Machine-learning estimates, not calculations

Calculations on the nearest-neighbour configuration of a single Be atom replacing Zr and one Ta atom in place of a host Zr atom in monoclinic ZrO2 with estimated HSE06 (remark: shallow levels aren't counted) yield an energy of the +2/+1 transition below the conduction band bottom of 4.59 eV.
With surrogate HSE06 hybrid DFT, we obtain for Ga on Si's site next to vanadium (V, which isn't a vacancy) on Si's site in 4H-SiC [P63mc] a pairing energy for Fermi energy at the conduction band edge (positive if bound) of -0.48 eV.
With ML-estimated HSE06, we obtain for P on O's site next to Sc on Hf's site in monoclinic HfO2 a complex binding energy for total charge +6 of 2.18 eV.
Calculations on a complex of the vanadium interstitial and a cadmium dopant on an aluminum site in θ-Al<sub>2</sub>O<sub>3</sub> [No. 12] with ML-estimated hybrid DFT (HSE06) yield a binding energy E<sub>b</sub> (> 0 is attractive) for (Cd<sub>Al</sub>–vanadium<sub>i</sub>)<sup>2+</sup> from Cd<sub>Al</sub><sup>0</sup> + vanadium<sub>i</sub><sup>2+</sup> of 0.73 eV.
With surrogate HSE06, we obtain for the Bi_Si-Na_i complex in diamond cubic Si (remark: shallow levels aren't counted) a +1/0 transition level relative to the CBM (downward) of 0.19 eV.
With estimated HSE06, we obtain for a Sb atom occupying a Ga site beside Nb in place of one Ga atom in β-Ga2O3 [C2/m] a binding energy (positive if they attract) (Nb_Ga(+1) + Sb_Ga(+2) → Nb_Ga–Sb_Ga(+3)) of -0.6 eV.
Calculations on gallium replacing a zirconium atom paired with substitutional titanium on the zirconium sublattice in HfZrO4 [Pc] (an ordered alloy) with ML-HSE06 yield a binding energy (positive if they attract) (Ga_Zr(-1) + Ti_Zr(-1) → Ga_Zr–Ti_Zr(-2)) of -0.05 eV.